Surrogate-model predictions

baddeleyite-type HfO2, nearest-neighbor pair of Nb on the Hf site and Br replacing an O atom by estimated HSE06 (remark: shallow levels aren't counted) → +2/+1 level relative to the VBM 3.34 eV
4H-SiC, nearest-neighbour pair of In substituting for Si and the Mn-on-C substitution by surrogate HSE06 → pair binding energy for a Fermi level at mid-gap 0.98 eV